Predictions of a model fitted to DFT for known or invented materials (not calculations).

Calculations on an I atom occupying a Te lattice site in Sn6Sb5Te9Ir3Ru2 (P2_1) with ML-hybrid DFT (HSE06) (remark: further charges may be stable) yield a trap level Et − Ev (0/+) of 0.81 eV.
Calculations on a F atom occupying a S lattice site in VCu2RbS4 (Ama2) with ML-r²SCAN with HSE06 band edges (remark: further charges may be stable) yield a trap level Et − Ev (0/+) of 0.86 eV.
Calculations on a Se-on-Al antisite defect in Al2Se3O12 (Pbcn) with ML-r²SCAN with HSE06 band edges (remark: further charges may be stable) yield a trap level Et − Ev (0/+) of 2.72 eV.
Calculations on an In-on-W antisite defect in NaInW2O8 (sodium indium tungstate) (P2/c) with ML-hybrid DFT (HSE06) (remark: further charges may be stable) yield a trap level Et − Ev (0/+) of 1.38 eV.
With ML-hybrid DFT (HSE06), we obtain for a Te vacancy in Ti2Sc6Te3O10 (Cm) (remark: further charges may be stable) a trap level Et − Ev (0/+) of 0.96 eV.
With ML-DD-RSH-CAM, we obtain for a Lu vacancy in BeLuLa3S7 (P6_3) (remark: further charges may be stable) a trap level Et − Ev (0/+) of 0.98 eV.
Calculations on a Zn atom occupying an O lattice site in WY6O12 (R-3) with ML-hybrid DFT (HSE06) (remark: further charges may be stable) yield a trap level Et − Ev (0/+) of 3.77 eV.
With ML-hybrid DFT (HSE06), we obtain for a S atom occupying a N lattice site in Ge3N4 (germanium nitride) (P6_3/m) (remark: further charges may be stable) a trap level Et − Ev (0/+) of 3.33 eV.
Calculations on a Si vacancy in ZnSiAs2 (zinc silicon arsenide) (I-42d) with ML-hybrid DFT (HSE06) (remark: further charges may be stable) yield a trap level Et − Ev (0/+) of 0.39 eV.
Calculations on a Ti vacancy in Ti4SrO9 (Pmmn) with ML-hybrid DFT (HSE06) (remark: further charges may be stable) yield a trap level Et − Ev (0/+) of 1.32 eV.
With ML-hybrid DFT (HSE06), we obtain for a Se atom occupying a Br lattice site in RbBrO4 (rubidium perbromate) (Pnma) (remark: further charges may be stable) a trap level Et − Ev (0/+) of 1.84 eV.
With ML-r²SCAN with HSE06 band edges, we obtain for a Cl atom occupying an O lattice site in CaSnO3 (calcium stannate) (Pnma) (remark: further charges may be stable) a trap level Et − Ev (0/+) of 4.17 eV.